A fitted model's guesses for known or invented materials (not calculations):

Q: What does ML-DFT-r2SCAN give for LaGaInSn (space group Pmmm)?
A: The interband contribution to ε_2 at 1.25 eV is 35.9.

Task: estimate the ML-DFT-r2SCAN result for MgAg₂GeO₄ (space group I4̄, No. 82).
Answer: conduction-band effective mass parallel to the ab plane 0.30 mₑ

Task: estimate the ML-DFT-r2SCAN result for indium bismuth oxide (InBiO₃) (space group C2/m, No. 12).
Answer: estimated volume deformation potential of the band gap a_V -0.22 eV

Task: estimate the ML-DFT-r2SCAN result for molybdenum chromium germanide (MoCrGe₂) (space group Pmc2₁, No. 26).
Answer: speed of longitudinal sound waves 5.50 km s⁻¹

Q: What does ML-DFT-r2SCAN give for Rh₃SiBi₄ (space group P2/m, No. 10)?
A: The reflectivity at 650 nm is 57.2 %.

Q: What does ML-DFT-r2SCAN give for calcium holmium palladium sulfide (Ca₃Ho₂Pd₃S₁₂) (space group Pmc2₁, No. 26)?
A: The average acoustic velocity is 2.93 km s⁻¹.

Task: estimate the ML-r2SCAN+rVV10 result for Ge₅H₁₆N₂O₁₁S₂U (space group P1̄, No. 2).
Answer: conduction-band density-of-states effective mass 28 mₑ

Q: What does ML-DFT-r2SCAN give for Mg5Ag4Ga (space group P4/mmm)?
A: The electronic DOS at the Fermi energy is 0.279 per eV per atom.